Estimated by a model fitted to DFT

At the ML-predicted r²SCAN+rVV10 level, Al2O3(100) [C2/m] with a SrGa4(112) [I4/mmm] overlayer (remark: this method failed a lab check: work of separation) shows a work of separation (WoS) of 0.5 J m⁻².
At the ML-predicted r²SCAN+rVV10 level, LiH(100) [Fm-3m] with a Bi12SiO20(100) [I23] overlayer shows a work of separation (WoS) of 0.8 J m⁻².
According to ML-predicted r²SCAN+rVV10, TiN(001) bonded to Sr-terminated SrSnO3(010) (remark: this method failed a lab check: a work of adhesion's change between two substrates) has an interfacial cleavage energy of 1.2 J m⁻².
According to ML-predicted r²SCAN+rVV10, Ag3PS4(100) [Pmn21] with a Co2AlSi2(11-20) [P-3m1] overlayer (remark: this method failed a lab check: work of separation) has a work of separation (WoS) of 1.1 J m⁻².
According to ML-predicted r²SCAN+rVV10, P-421m BaS3(001) on P4/mmm K2PdCl4(201) has a work of separation (WoS) of 0.2 J m⁻².
According to ML-predicted r²SCAN+rVV10, Al3Sc(111) bonded to Mo-terminated SrMoO3(001) (remark: this method has passed no lab check, and failed one on pairs that react) has an interfacial cleavage energy of 2.2 J m⁻².
According to ML-predicted r²SCAN+rVV10, NbIr(101) [P4/mmm] with a CuAu3(100) [Pm-3m] overlayer has a work of separation (WoS) of 3.5 J m⁻².
According to ML-predicted r²SCAN+rVV10, NaI(100) [Fm-3m] with a K2SO4(001) [Pnma] overlayer has a work of separation (WoS) of 0.2 J m⁻².
At the ML-predicted r²SCAN+rVV10 level, WS2(0001) [P63/mmc] with a BiOBr(001) [P4/nmm] overlayer shows a work of separation (WoS) of 0.3 J m⁻².
At the ML-predicted r²SCAN+rVV10 level, TiAl3(101) [I4/mmm] with a ThTe(111) [Pm-3m] overlayer shows a work of separation (WoS) of 2.7 J m⁻².
At the ML-predicted r²SCAN+rVV10 level, InP(110) [F-43m] with a LaYO3(001) [Pnma] overlayer shows a work of separation (WoS) of 1.2 J m⁻².
At the ML-predicted r²SCAN+rVV10 level, AgScO2(01-12) [R-3m] with a TiAl(001) [P4/mmm] overlayer (remark: this method failed a lab check: work of separation) shows a work of separation (WoS) of 3 J m⁻².